Within ML-hybrid DFT (HSE06), a (010)-oriented surface of Sc2Cd2O5 (space group Pbam, no. 55) (from the bulk band edges) is found to have an ionization potential of 6.47 eV.

Within ML-hybrid DFT (HSE06), a (100)-oriented surface of LaScO3 (space group Pnma, no. 62) (from the bulk band edges) is found to have an ionization potential of 6.93 eV.

The (21-34) surface of Cd2SeS (space group R-3m) (from the bulk band edges) was studied in ML-hybrid DFT (HSE06), where its ionization potential equals 5.91 eV.

Within ML-DFT (r2SCAN), a (010)-oriented surface of Ca2SbN3 (space group Cmc2_1, no. 36) (from the bulk band edges) is found to have an ionization potential of 3.94 eV.

Within ML-DFT (r2SCAN), a (01-1)-oriented surface of Rb3RuF6 (space group P-1, no. 2) (from the bulk band edges) is found to have an ionization potential of 3.71 eV.

A (010)-oriented surface of MgGa2GeP4 (space group Pc, no. 7) (from the bulk band edges) was studied in ML-hybrid DFT (HSE06), where its ionization potential equals 5.60 eV.

Within ML-DFT (r2SCAN), a (001)-oriented surface of Dy2Cu(SeO4)2(TeO3)2 (space group P-1, no. 2) (from the bulk band edges) (remark: 4f levels left out) is found to have an ionization potential of 6.72 eV.

A (201)-oriented surface of Zn2Ni3O8 (space group C2/m, no. 12) (from the bulk band edges) was studied in ML-hybrid DFT (HSE06), where its ionization potential equals 8.01 eV.

Within ML-DFT (r2SCAN), the (11-20) surface of Ce4Si3S12 (space group R3c) (from the bulk band edges) is found to have an ionization potential of 5.17 eV.

Within ML-r²SCAN+rVV10, a (001)-oriented surface of OsCl4 (space group Pbca, no. 61) (from the bulk band edges) is found to have an ionization potential of 6.72 eV.

Within ML-hybrid DFT (HSE06), the (100) surface of Pr2PtO4 (space group Cmce) (from the bulk band edges) (remark: 4f levels left out) is found to have an ionization potential of 5.24 eV.

A (001)-oriented surface of Sr2SiS8O28 (space group I4/m, no. 87) (from the bulk band edges) was studied in ML-hybrid DFT (HSE06), where its ionization potential equals 10.21 eV.

A (100)-oriented surface of C5H7Cl2NO2 (space group P2_1/c, no. 14) (from the bulk band edges) was studied in ML-r²SCAN+rVV10, where its ionization potential equals 6.08 eV.

Within ML-hybrid DFT (HSE06), a (132)-oriented surface of Tl2HgO2 (space group C2/m, no. 12) (from the bulk band edges) is found to have an ionization potential of 5.11 eV.

Within ML-r²SCAN+rVV10, a (001)-oriented surface of Mg6Zn6Hg2SeS5O10 (space group I-4m2, no. 119) (from the bulk band edges) is found to have an ionization potential of 5.52 eV.

The (0001) surface of Sm3BiO6 (space group R-3) (from the bulk band edges) was studied in ML-DFT (r2SCAN) (remark: 4f levels left out), where its ionization potential equals 3.71 eV.